Approximate values: calculated results with some random noise added.

If approximate HSE06 is used for Ca migration by the vacancy mechanism in ZnTe (F-43m, zinc-blende, on Zn's site, paired with a vacancy of Zn, charge -2), the resulting E_mig for 3D diffusion is 1.64 eV.
The table lists the approximate r²SCAN E_mig for 3D diffusion for Fe_i diffusion in zincblende AlAs (F-43m, #216, neutral, unpaired electrons: 2) as about 0.47 eV.
Property: migration energy in the (0 0 1) plane; system: Au_i diffusion in bulk 2H-WSe2 (P6_3/mmc, #194, +1 charge state) (remark: r2SCAN's barrier changed by -0.12 eV from the smaller supercell to the larger, so it may not be converged in the cell's size); approximate HSE06 value: about 0.5 eV.
The approximate HSE06 prediction for the migration barrier Em in the [1 0 1] direction of Sn_i diffusion in monoclinic ZrO2 (P2_1/c, #14, +4 charge state) is about 1.63 eV.
Q: What is the approximate r²SCAN E_mig for 3D diffusion for Mg_i diffusion in zincblende GaAs (F-43m, #216, +2 charge state)? A: about 0.7 eV.
The approximate r²SCAN data give the migration barrier Em in the [0 1 0] direction for zirconium-vacancy-assisted migration of zirconium-site gallium in monoclinic ZrO2 (P2_1/c, #14, -5 charge state) (remark: The guest and the vacancy have formal charges of one sign, so they may repel, and be kept together only by the definition) as about 2.52 eV.
Entry for He_i diffusion in hexagonal BN (P6_3/mmc, #194, neutral): approximate r²SCAN migration energy in the (0 0 1) plane = about 0.5 eV.
Using approximate HSE06, we find that the migration barrier Em in the [0 0 1] direction for Ag_i diffusion in orthorhombic Si2N2O (Cmc2_1, #36, neutral, unpaired electrons: 1) is about 0.76 eV.
Entry for Ni_i diffusion in rocksalt MgO (Fm-3m, #225, +2 charge state, unpaired electrons: 2): approximate HSE06 E_mig for 3D diffusion = about 0.50 eV.
